Values estimated by a neural network for possibly hypothetical materials (not first-principles results).

[ML-r2SCAN with HSE06's shift] a-Sb26In9S65 (remark: a learned potential made the glass; this method failed a lab check): predicted Tauc gap = 1.79 eV
[an ML model of the study of adsorption in HSE06 (starting from r2SCAN's structures)] AgAl4La2Si3 (P-4m2), (112) face: adsorption energy of CO by HSE06 = -0.77 eV
[ML-r2SCAN+rVV10] C17H9Cl4N (C222_1): formation energy = 0.01 eV/atom
[ML-r²SCAN] a-Ge0.7Al0.3O1.3N0.367 (remark: a learned potential made the glass): formation energy = -2.00 eV/atom
[ML-r2SCAN+rVV10 with HSE06 band edges] Sr2SnS4 (Ama2), As on S's site, in the growth that favours it most (remark: further charges may be stable): formation energy with Fermi level in mid gap = 1.74 eV
[ML-PBE0] O5Ru2Zn (Pbcn): static dielectric constant = 20.5
[ML-r2SCAN with HSE06 band edges] SrIn2O4 (strontium indate) (Fd-3m), H interstitial defect (H_{i}) (remark: further charges may be stable): transition level above valence band (+1/0) = 3.23 eV
[ML-r2SCAN with HSE06 band edges] Rh2Sn/AlN(000-1) Schottky junction (remark: this method failed a lab check): electron barrier = 3.58 eV